Machine-learning estimates, not calculations

| formula | functional | remark | work of separation [J/m²] |
|---|---|---|---|
| P6/mmm NbAu2(10-10) on Pbcn Mo2C(111) | ML-predicted r²SCAN+rVV10 | - | 4.9 |
| P6̄m2 TaN(101̄0) covered by Cmce CoGe₂(111) | ML-predicted r²SCAN+rVV10 | - | 1.4 |
| R3̄m Ca₂AsI(101̄1) covered by P6₃/mmc Co(0001) | ML-predicted r²SCAN+rVV10 | this method failed a lab check: work of separation | 1.1 |
| R3̄ CaSnO₃(101̄4) covered by P4/mmm NbIr(101) | ML-predicted r²SCAN+rVV10 | this method failed a lab check: work of separation | 2.1 |
| P4/mmm MnIr(110) on P63mc CdS(10-10) | ML-predicted r²SCAN+rVV10 | this method failed a lab check: work of separation | 1.7 |
| P3̄m1 TiSe₂(0001) covered by P6/mmm ThNi₂(101̄1) | ML-predicted r²SCAN+rVV10 | - | 1.7 |
| I4/mcm Ta₅Si₃(110) covered by I4/mmm VNi₃(001) | ML-predicted r²SCAN+rVV10 | - | 5.1 |
| F4̄3m YPtSb(110) covered by P6/mmm TaB₂(101̄2) | ML-predicted r²SCAN+rVV10 | this method failed a lab check: work of separation | 3 |
| Cmme Pb₂OClF(010) covered by F4̄3m GaAs(110) | ML-predicted r²SCAN+rVV10 | - | 0.6 |
| P63/mmc Cd(0001) on I41md NbAs(001) | ML-predicted r²SCAN+rVV10 | - | 2.6 |
| Ibam SiS₂(110) covered by Pm3̄m HoHg(100) | ML-predicted r²SCAN+rVV10 | this method failed a lab check: work of separation | 2.2 |
| P4/nmm LaSF(101) covered by F4̄3m BN(100) | ML-predicted r²SCAN+rVV10 | - | 1.7 |